Surrogate-model predictions

Task: estimate the ML-estimated DFT-HSE06 result for the C-W pair (C_Sn–W_Sn) in cassiterite (SnO2).
Answer: binding energy Eb for (C_Sn-W_Sn)^{0} formed from C_Sn^{0} + W_Sn^{0} (positive = bound) 0.65 eV

Task: estimate the surrogate DFT-HSE06 result for the Ag-Y pair (Ag_Mg–Y_Mg) in rock salt MgO (remark: shallow levels aren't counted).
Answer: E(+1/0) - E_VBM 1.88 eV

Q: What does ML-estimated DFT-HSE06 give for the C-Lu pair (C_Hf–Lu_Hf) in baddeleyite-type HfO2?
A: The binding energy Eb for (C_Hf-Lu_Hf)^{-1} formed from C_Hf^{0} + Lu_Hf^{-1} (positive = bound) is 0.48 eV.

Task: estimate the surrogate DFT-r2SCAN result for interstitial Y diffusion in diamond-cubic C (q = +3).
Answer: migration barrier 2.78 eV

Task: estimate the estimated DFT-HSE06 result for As on C's site next to interstitial C in 4H-SiC in P63mc.
Answer: binding energy Eb for (As_C-C_i)^{+2} formed from As_C^{+1} + C_i^{+1} (positive = bound) -0.32 eV

Task: estimate the ML-estimated DFT-HSE06 result for a Mo vacancy neighboring interstitial vanadium in 2H-MoS2 (remark: shallow levels aren't counted).
Answer: E(-1/-2) - E_VBM 1.33 eV

Task: estimate the ML-predicted DFT-HSE06 result for the Ca-Cl pair (Ca_Cd–Cl_Te) in zinc blende CdTe in F-43m, No. 216.
Answer: binding energy Eb for (Ca_Cd-Cl_Te)^{+1} formed from Ca_Cd^{0} + Cl_Te^{+1} (positive = bound) 0.36 eV

Task: estimate the ML-DFT-HSE06 result for the Li-Cu pair (Li_Si–Cu_i) in α-quartz SiO2 in P3_221, No. 154 (remark: shallow levels aren't counted).
Answer: E(-1/-2) - E_VBM 4.37 eV

Task: estimate the ML-estimated DFT-HSE06 result for the N-Y pair (N_As–Y_B) in cubic BAs (remark: shallow levels aren't counted).
Answer: E(0/-1) - E_VBM 1.58 eV

Task: estimate the surrogate DFT-HSE06 result for Fe on Al's site next to Ti on Al's site in wurtzite AlN in P63mc.
Answer: binding energy Eb for (Fe_Al-Ti_Al)^{-2} formed from Fe_Al^{-1} + Ti_Al^{-1} (positive = bound) -0.17 eV

Task: estimate the ML-DFT-HSE06 result for the Al-Sr pair (Al_W–Sr_W) in 2H-WS2 (remark: shallow levels aren't counted).
Answer: E(-2/-3) - E_VBM 0.89 eV

Q: What does ML-predicted DFT-HSE06 give for C on O's site next to interstitial O in cubic Y2O3 in Ia-3?
A: The binding energy Eb for (C_O-O_i)^{0} formed from C_O^{+2} + O_i^{-2} (positive = bound) is 3.16 eV.

Q: What does ML-DFT-HSE06 give for vacancy-assisted diffusion of substitutional W on Ga sites in zinc blende GaP (q = -2)?
A: The migration barrier is 2.41 eV.

Task: estimate the surrogate DFT-HSE06 result for the Nb-Ta pair (Nb_Zr–Ta_Zr) in baddeleyite (ZrO2) (remark: shallow levels aren't counted).
Answer: E(+1/0) - E_VBM 4.23 eV

Q: What does ML-estimated DFT-HSE06 give for the P-Ni pair (P_Si–Ni_i) in diamond cubic Si in Fd-3m, No. 227?
A: The binding energy Eb for (P_Si-Ni_i)^{+1} formed from P_Si^{+1} + Ni_i^{0} (positive = bound) is -0.08 eV.

Q: What does ML-predicted DFT-HSE06 give for the F-Ge pair (F_Ca–Ge_Ca) in α-CaF2 (remark: shallow levels aren't counted)?
A: The E(+1/-1) - E_VBM is 4.75 eV.